Estimated by a model fitted to DFT

SrAs(10-10) with a TiGe<sub>2</sub>(111) overlayer by ML-r2SCAN+rVV10 (remark: this method failed a lab check: work of separation) => work of separation 1.5 J/m^2
Fe(110) with a CuAl(10-1) overlayer by ML-r2SCAN+rVV10 => work of separation 3.4 J/m^2
R-3m KTbS2(10-14) on Fm-3m PrN(100) by ML-r2SCAN+rVV10 => work of separation 0.8 J/m^2
CuAu(101) on BN(0001) (layered boron nitride structure) by ML-r2SCAN+rVV10 (remark: this method failed its lab check) => work of separation 0.4 J/m^2
TaSi<sub>2</sub>(10-10) with a TiTe<sub>2</sub>(0001) overlayer by ML-r2SCAN+rVV10 => work of separation 1.3 J/m^2
rhombohedral LaAlO<sub>3</sub>(11-20) with an YRh<sub>2</sub>(110) overlayer by ML-r2SCAN+rVV10 (remark: this method failed a lab check: work of separation) => work of separation 1.9 J/m^2
IrO<sub>2</sub>(100) with a LaPt<sub>2</sub>(110) overlayer by ML-r2SCAN+rVV10 => work of separation 3.3 J/m^2
Imm2 Cu2SnTe3(010) on F-43m GaSb(110) by ML-r2SCAN+rVV10 (remark: this method failed a lab check: work of separation) => work of separation 1 J/m^2
Pnma Sb2Se3(101) on Fd-3m Ge(100) by ML-r2SCAN+rVV10 => work of separation 1.1 J/m^2
YAg(111) with a TiSe<sub>2</sub>(0001) overlayer by ML-r2SCAN+rVV10 => work of separation 2 J/m^2
WB(001) with an AuZn(110) overlayer by ML-r2SCAN+rVV10 => work of separation 2.5 J/m^2
P4/mmm TaRu(110) on Cmce BaB2Se6(001) by ML-r2SCAN+rVV10 (remark: this method failed a lab check: work of separation) => work of separation 2.7 J/m^2
RuSb<sub>2</sub>(010) with an InI(111) overlayer by ML-r2SCAN+rVV10 => work of separation 0.7 J/m^2
Ir(110) with a ZrAl<sub>3</sub>(101) overlayer by ML-r2SCAN+rVV10 => work of separation 5.8 J/m^2
Cu<sub>2</sub>SiSe<sub>3</sub>(010) with a ScGe(111) overlayer by ML-r2SCAN+rVV10 (remark: this method failed a lab check: work of separation) => work of separation 1.4 J/m^2
CaPdF<sub>6</sub>(01-12) with a ScAlN<sub>2</sub>(010) [wurtzite (10-10)] overlayer by ML-r2SCAN+rVV10 => work of separation 2.5 J/m^2
P-6m2 ZrTe(10-10) on P-3m1 Er2O2Se(0001) by ML-r2SCAN+rVV10 (remark: this method failed a lab check: work of separation) => work of separation 0.4 J/m^2
P63/mmc Ti2GaN(0001) on I-42d SiO2(001) by ML-r2SCAN+rVV10 (remark: this method failed a lab check: work of separation) => work of separation 3 J/m^2
MoGe<sub>2</sub>(101) with a Pd(100) overlayer by ML-r2SCAN+rVV10 => work of separation 3.9 J/m^2
CuInTe<sub>2</sub>(001) with a VP(10-10) overlayer by ML-r2SCAN+rVV10 (remark: this method failed a lab check: work of separation) => work of separation 1.6 J/m^2
Y<sub>2</sub>Si<sub>2</sub>O<sub>7</sub>(110) with an IrSi(101) overlayer by ML-r2SCAN+rVV10 (remark: this method failed a lab check: work of separation) => work of separation 1 J/m^2
P4/mmm TaRu(110) on R-3m YOF(01-12) by ML-r2SCAN+rVV10 (remark: this method failed a lab check: work of separation) => work of separation 1.7 J/m^2
MgCu<sub>2</sub>(111) with a Cu(110) overlayer by ML-r2SCAN+rVV10 => work of separation 3.1 J/m^2
P213 CoSi(100) on I4/mmm TiH2(101) by ML-r2SCAN+rVV10 => work of separation 2.5 J/m^2
Cs<sub>2</sub>P<sub>3</sub>(111) with a TiC(100) overlayer by ML-r2SCAN+rVV10 (remark: this method failed a lab check: work of separation) => work of separation 0.5 J/m^2
Cs<sub>2</sub>P<sub>3</sub>(100) with a CsBr(110) overlayer by ML-r2SCAN+rVV10 => work of separation 0.2 J/m^2
ZnGeAs<sub>2</sub>(110) with a Co<sub>2</sub>MnSi(111) overlayer by ML-r2SCAN+rVV10 (remark: this method failed a lab check: work of separation) => work of separation 2.7 J/m^2
Pm-3m ScRh3(100) on Fm-3m Ag(110) by ML-r2SCAN+rVV10 => work of separation 3.1 J/m^2
Ar(110) with a ZrSe<sub>2</sub>(0001) overlayer by ML-r2SCAN+rVV10 => work of separation 0.1 J/m^2
P3121 GeO2(10-11) on Pm-3m CsHgF3(100) by ML-r2SCAN+rVV10 => work of separation 1.4 J/m^2
Fm-3m Co2MnGa(100) on P-4m2 AlInP2(001) [zincblende (100)] by ML-r2SCAN+rVV10 (remark: this method failed a lab check: work of separation) => work of separation 2.3 J/m^2
TbHg(100) with a CoB(210) overlayer by ML-r2SCAN+rVV10 => work of separation 3.4 J/m^2